Estimates, from a fitted model

For each compound: ML-estimated formation enthalpy [eV/atom]; ML-estimated thermal conductivity [W/(cm K)]; ML-estimated T_m [K]; ML-estimated volume modulus [GPa]; ML-estimated Young's modulus [gigapascals]
Ti3Ge | -0.48 0.125 1900 119 165
SrICl | -2.44 0.0084 980 30.7 34.5
BaTa2O6 | -3.24 0.0254 2200 133 190
LiC3 | 0.05 0.239 1200 59 94
Cs2W3O10 | -2.29 0.0189 1200 60 83
CrIO4 | -1.20 0.0264 1200 66 102
Ca2Cu3NdO7 | -2.15 0.056 1700 123 170
PrAl0.69Zn2.31 | -0.44 0.157 1200 72 102
B2Se3 | -0.23 0.087 760 18.3 29.6
In0.19Ga0.81PO4 | -2.44 0.0291 1300 46.7 74
La5Cd24 | -0.27 0.220 1100 56 62
RbCeP4O12 | -2.79 0.0258 1200 50 75
RuO2F2 | -1.30 0.0409 600 30.3 54
BaCo2O4 | -1.87 0.0388 1800 98 99
Rb3YGeO5 | -2.44 0.0118 1500 55 61
InGe3 | 0.03 0.212 640 62 76
tetragonal Mn2Bi (space group P4/nmm) | 0.03 0.0373 1100 44.4 46.3
Al3RhN2O9 | -1.95 0.0466 1200 81 117
Mn5B6 | -0.42 0.297 2000 228 368
NaLi3O5 | -1.46 0.0277 860 52 78
Fe2PAuO5 | -1.70 0.0239 1300 120 108
Rb2NaLaCl6 | -2.44 0.0079 980 18.5 23.4
Cs3Zr2P5C3O12 | -2.31 0.0211 1300 40.9 67
Co0.86Te0.75Au0.25 | -0.11 0.0471 1100 52 62
Fe2Pt2O7 | -1.09 0.141 1500 225 228
P3Pt5 | -0.49 0.255 1400 207 141
RbAs3 | -0.28 0.0117 760 13.1 19.1
Y3P3Pb2S14 | -1.10 0.0100 1200 39.3 49.4
InO | -1.59 0.212 1600 93 77
MgAs2 | -0.41 0.0398 1000 41.1 52
K2RbLuCl6 | -2.44 0.0110 1000 17.6 22.5